ML-HSE06 predicts that YScH<sub>18</sub>C<sub>10</sub>N<sub>4</sub>O<sub>16</sub> in #44 has a predicted energy band gap of 5.48 eV.
ML-r2SCAN gives YMgTe4 in P6/mmm a formation energy per atom of -0.92 eV/atom.
ML-r2SCAN with hybrid band edges gives the Ge/amorphous Ga<sub>0.8</sub>Al<sub>0.2</sub>O<sub>1.5</sub> interface (remark: a learned potential made the glass; this method failed a lab check) a conduction-band offset ΔE<sub>c</sub> (Ga<sub>0.8</sub>Al<sub>0.2</sub>O<sub>1.5</sub> relative to Ge) of 0.65 eV.
ML-r2SCAN gives crystalline MoTcN2 on amorphous Al2O3 with 7 O/nm² between them (remark: a learned potential made the glass; this method failed a lab check) an effective work function of 6.01 eV.
an ML model of a dielectric-dependent hybrid + SOC gives the β-Al<sub>0.25</sub>Ga<sub>1.75</sub>O<sub>3</sub>/β-Al<sub>1.25</sub>In<sub>0.25</sub>Ga<sub>0.5</sub>O<sub>3</sub> heterojunction on β-Al<sub>0.5</sub>Ga<sub>1.5</sub>O<sub>3</sub>(010) (remark: this method failed a lab check) a valence band offset E<sub>v</sub>(β-Al<sub>0.25</sub>Ga<sub>1.75</sub>O<sub>3</sub>) − E<sub>v</sub>(β-Al<sub>1.25</sub>In<sub>0.25</sub>Ga<sub>0.5</sub>O<sub>3</sub>) of 0.17 eV.
ML-r2SCAN gives the (130) surface of BaPt5Ga3 in Cmcm an energy of oxygen adsorption with the regularized-restored SCAN (r²SCAN) functional of 0.03 eV.
ML-HSE06 gives Cu2PO4 in P-1 a high-frequency dielectric constant of 3.82.
ML-r2SCAN gives GdAs in #221 a formation energy per atom of -1.31 eV/atom.
ML-r2SCAN+rVV10 with HSE06 band edges gives a Cr (110) coating on MgWO<sub>4</sub> (010) an n-type Schottky barrier height of 0.54 eV.
ML-r2SCAN+rVV10 gives AlInGaSb3 in C2 a bulk modulus B of 52 GPa.
ML-r2SCAN+rVV10 gives cubic InSb (100) deposited on cubic Li<sub>2</sub>AgSb (100) (remark: this method failed a lab check) a work of separation of 1.21 J/m^2.
an ML model of the study of a defect (r2SCAN, against HSE06's band edges) gives a Li-for-Zn substitution (Li<sub>Zn</sub>) in Ag<sub>2</sub>ZnIn<sub>2</sub>S<sub>5</sub> in #8 (remark: further charges may be stable) a defect formation energy at mid-gap under the most favorable growth conditions of 0.02 eV.
ML-r2SCAN with HSE06's shift predicts that a-Si<sub>0.9</sub>Li<sub>0.1</sub>O<sub>x</sub> (remark: a learned potential made the glass; this method failed a lab check) has a predicted band gap energy by the Tauc method of 7.61 eV.
ML-r2SCAN gives a (0001) slab of Ta<sub>3</sub>Si<sub>5</sub> in #176 a specific surface energy of 2.26 J/m^2.
an ML model of a dielectric-dependent hybrid + SOC gives the BiGaO<sub>3</sub>/PbZrO<sub>3</sub> heterojunction on PrScO<sub>3</sub>(001) (remark: this method failed a lab check) a conduction band offset E<sub>c</sub>(PbZrO<sub>3</sub>) − E<sub>c</sub>(BiGaO<sub>3</sub>) of 0.43 eV.
ML-DD-r2SCANH with spin-orbit coupling predicts that Rb2Li2PuSe4 in C2/m has a predicted energy band gap of 1.83 eV.
ML-RPBE gives a (010) slab of Ca<sub>3</sub>RhC<sub>4</sub> in #12 a RPBE-calculated sulfur adsorption energy ΔE_S* of -1.85 eV.
ML-HSE06 + SOC predicts that the Zn<sub>0.875</sub>Mg<sub>0.125</sub>S<sub>0.9375</sub>Te<sub>0.0625</sub>/AlP heterojunction on AlAs(110) (remark: this method failed a lab check) has a conduction band offset E<sub>c</sub>(AlP) − E<sub>c</sub>(Zn<sub>0.875</sub>Mg<sub>0.125</sub>S<sub>0.9375</sub>Te<sub>0.0625</sub>) of -0.03 eV.
ML-r2SCAN predicts that Y5Ti12Zn8Ag4Os4 in Cmce has a plasma frequency ω<sub>p</sub> of 1.75 eV.
ML-r2SCAN+rVV10 predicts that a-Hf<sub>0.56</sub>Zr<sub>0.23</sub>Al<sub>0.21</sub>O<sub>x</sub> (remark: a learned potential made the glass) has a mass per unit volume of 7.52 g/cm³.
ML-r2SCAN+U and HSE06 predicts that Ba<sub>2</sub>CuTe<sub>3</sub> in #2 has a low-frequency dielectric constant of 14.0.
ML-r2SCAN+rVV10 predicts that Sr<sub>2</sub>Mg<sub>3</sub>S<sub>5</sub> in #143 has an isotropic average of the lattice thermal conductivity tensor at 300 K without isotopic disorder (phonon Boltzmann equation, r2SCAN meta-GGA) of 2.10 W m⁻¹ K⁻¹.
ML-r2SCAN+rVV10 with HSE06 band edges predicts that a Rh (001) coating on PbF<sub>2</sub> (111) has an n-type Schottky barrier height of 2.75 eV.
ML-r2SCAN gives a (001) slab of RuP<sub>4</sub> in #15 a specific surface energy of 1.42 J/m^2.